Machine-learning estimates for real and hypothetical materials (not simulated directly).

According to ML-HSE06 + spin-orbit coupling, ZnO/Al0.1875Ga0.8125N on ZnO(10−10) (remark: this method failed a lab check) has a hole barrier from the first layer into the second of 0.11 eV.
According to ML-HSE06 + spin-orbit coupling, the AlAs/In₀.₁₈₇₅Al₀.₃₁₂₅Ga₀.₅As heterojunction on Al₀.₅₆₂₅Ga₀.₄₃₇₅P(001) (remark: this method failed a lab check) has a hole barrier from the first layer into the second of -0.50 eV.
According to ML-HSE06 + spin-orbit coupling, Zn0.25Cd0.75Se/InP on GaAs(001) (remark: this method failed a lab check) has a hole barrier from the first layer into the second of -0.32 eV.
At the ML-HSE06 + spin-orbit coupling level, the ZnSe/In₀.₈₇₅Ga₀.₁₂₅P heterojunction on Si(110) (remark: this method failed a lab check) shows a hole barrier from the first layer into the second of -0.63 eV.
According to ML-HSE06 + spin-orbit coupling, the InP/In₀.₇₅Al₀.₂₅As heterojunction on GaSb(110) (remark: this method failed a lab check) has a hole barrier from the first layer into the second of -0.22 eV.
At the ML-HSE06 + spin-orbit coupling level, the Al₀.₃₇₅Ga₀.₆₂₅As/GaAs₀.₉₃₇₅P₀.₀₆₂₅ heterojunction on GaAs(001) (remark: this method failed a lab check) shows a hole barrier from the first layer into the second of -0.20 eV.
According to ML-HSE06 + spin-orbit coupling, the Al₀.₃₁₂₅Ga₀.₆₈₇₅As/Al₀.₀₆₂₅Ga₀.₉₃₇₅As heterojunction on GaAs(001) (remark: this method failed a lab check) has a hole barrier from the first layer into the second of -0.14 eV.
At the ML-HSE06 + spin-orbit coupling level, the In₀.₄₃₇₅Ga₀.₅₆₂₅As/In₀.₁₂₅Al₀.₃₇₅Ga₀.₅As₀.₇₅Sb₀.₂₅ heterojunction on In₀.₂₅Al₀.₇₅P(001) (remark: this method failed a lab check) shows a hole barrier from the first layer into the second of -0.11 eV.
At the ML-HSE06 + spin-orbit coupling level, the In₀.₀₆₂₅Al₀.₁₂₅Ga₀.₈₁₂₅N/Al₀.₅₆₂₅Ga₀.₄₃₇₅N heterojunction on Al₀.₁₂₅Ga₀.₈₇₅N(0001) (remark: this method failed a lab check) shows a hole barrier from the first layer into the second of 0.37 eV.
At the ML-HSE06 + spin-orbit coupling level, the AlP₀.₃₇₅Sb₀.₆₂₅/AlP₀.₄₃₇₅Sb₀.₅₆₂₅ heterojunction on InP(110) (remark: this method failed a lab check) shows a hole barrier from the first layer into the second of 0.07 eV.
According to ML-HSE06 + spin-orbit coupling, Al0.6875Ga0.3125Sb/Al0.0625Ga0.9375Sb on GaSb(001) (remark: this method failed a lab check) has a hole barrier from the first layer into the second of -0.28 eV.
According to ML-HSE06 + spin-orbit coupling, GaSb/GaAs on GaAs(110) (remark: this method failed a lab check) has a hole barrier from the first layer into the second of 1.18 eV.
At the ML-HSE06 + spin-orbit coupling level, In0.625Ga0.375As/In0.25Al0.5625Ga0.1875As0.4375Sb0.5625 on InAs(001) (remark: this method failed a lab check) shows a hole barrier from the first layer into the second of -0.05 eV.
At the ML-HSE06 + spin-orbit coupling level, AlAs0.875P0.125/Al0.9375Ga0.0625P on InAs(110) (remark: this method failed a lab check) shows a hole barrier from the first layer into the second of 0.14 eV.
According to ML-HSE06 + spin-orbit coupling, the In₀.₈₁₂₅Ga₀.₁₈₇₅As/Hg₀.₅₆₂₅Zn₀.₄₃₇₅Se heterojunction on InP(001) (remark: this method failed a lab check) has a hole barrier from the first layer into the second of 0.46 eV.
According to ML-HSE06 + spin-orbit coupling, the InAs₀.₀₆₂₅P₀.₉₃₇₅/GaAs₀.₅₆₂₅P₀.₃₁₂₅Sb₀.₁₂₅ heterojunction on InP(001) (remark: this method failed a lab check) has a hole barrier from the first layer into the second of -0.60 eV.
At the ML-HSE06 + spin-orbit coupling level, the GaAs₀.₇₅P₀.₂₅/Al₀.₆₂₅Ga₀.₃₇₅As heterojunction on GaAs(110) (remark: this method failed a lab check) shows a hole barrier from the first layer into the second of 0.28 eV.
At the ML-HSE06 + spin-orbit coupling level, the Al₀.₁₈₇₅Ga₀.₈₁₂₅As/In₀.₃₁₂₅Al₀.₁₈₇₅Ga₀.₅As heterojunction on AlAs₀.₂₅P₀.₇₅(110) (remark: this method failed a lab check) shows a hole barrier from the first layer into the second of -0.16 eV.
At the ML-HSE06 + spin-orbit coupling level, In0.5Al0.5Sb/Hg0.625Zn0.375Te on InSb(001) (remark: this method failed a lab check) shows a hole barrier from the first layer into the second of 0.05 eV.
According to ML-HSE06 + spin-orbit coupling, the Al₀.₁₈₇₅Ga₀.₈₁₂₅N/In₀.₀₆₂₅Al₀.₈₁₂₅Ga₀.₁₂₅N heterojunction on GaN(0001) (remark: this method failed a lab check) has a hole barrier from the first layer into the second of 0.32 eV.
At the ML-HSE06 + spin-orbit coupling level, the GaP/In₀.₃₁₂₅Al₀.₆₈₇₅As heterojunction on GaP(001) (remark: this method failed a lab check) shows a hole barrier from the first layer into the second of -0.46 eV.
According to ML-HSE06 + spin-orbit coupling, the In₀.₂₅Ga₀.₇₅As₀.₁₈₇₅Sb₀.₈₁₂₅/InAs heterojunction on GaSb(001) (remark: this method failed a lab check) has a hole barrier from the first layer into the second of 0.53 eV.
At the ML-HSE06 + spin-orbit coupling level, the In₀.₂₅Al₀.₇₅As/In₀.₃₇₅Ga₀.₆₂₅As₀.₈₁₂₅Sb₀.₁₈₇₅ heterojunction on InSb(110) (remark: this method failed a lab check) shows a hole barrier from the first layer into the second of -0.36 eV.
According to ML-HSE06 + spin-orbit coupling, the Hg₀.₂₅Zn₀.₇₅Te/Al₀.₄₃₇₅Ga₀.₅₆₂₅Sb heterojunction on InAs(001) (remark: this method failed a lab check) has a hole barrier from the first layer into the second of -0.33 eV.
According to ML-HSE06 + spin-orbit coupling, GaSb/In0.4375Al0.4375Ga0.125As on InP(001) (remark: this method failed a lab check) has a hole barrier from the first layer into the second of 1.09 eV.
At the ML-HSE06 + spin-orbit coupling level, the In₀.₉₃₇₅Ga₀.₀₆₂₅As/GaAs₀.₇₅Sb₀.₂₅ heterojunction on InP(110) (remark: this method failed a lab check) shows a hole barrier from the first layer into the second of -0.12 eV.
According to ML-HSE06 + spin-orbit coupling, the Zn₀.₉₃₇₅Mg₀.₀₆₂₅S₀.₆₈₇₅Te₀.₃₁₂₅/Ge heterojunction on Si₀.₂₅Ge₀.₇₅(001) (remark: this method failed a lab check) has a hole barrier from the first layer into the second of -1.17 eV.
According to ML-HSE06 + spin-orbit coupling, the Hg₀.₄₃₇₅Mg₀.₅₆₂₅Se/AlAs₀.₂₅Sb₀.₇₅ heterojunction on InP(110) (remark: this method failed a lab check) has a hole barrier from the first layer into the second of -1.26 eV.
According to ML-HSE06 + spin-orbit coupling, Al0.8125Ga0.1875P/In0.4375Al0.5625As on InAs(001) (remark: this method failed a lab check) has a hole barrier from the first layer into the second of -0.11 eV.
At the ML-HSE06 + spin-orbit coupling level, the In₀.₆₂₅Al₀.₁₈₇₅Ga₀.₁₈₇₅P/Al₀.₆₈₇₅Ga₀.₃₁₂₅P heterojunction on InP(001) (remark: this method failed a lab check) shows a hole barrier from the first layer into the second of -0.02 eV.
At the ML-HSE06 + spin-orbit coupling level, the In₀.₁₈₇₅Ga₀.₈₁₂₅N/Mg₀.₀₆₂₅Cd₀.₀₆₂₅Zn₀.₈₇₅O heterojunction on AlN(0001) (remark: this method failed a lab check) shows a hole barrier from the first layer into the second of 0.15 eV.
According to ML-HSE06 + spin-orbit coupling, the In₀.₆₂₅Ga₀.₃₇₅As₀.₉₃₇₅P₀.₀₆₂₅/In₀.₂₅Al₀.₇₅P heterojunction on In₀.₂₅Al₀.₇₅P(110) (remark: this method failed a lab check) has a hole barrier from the first layer into the second of 1.22 eV.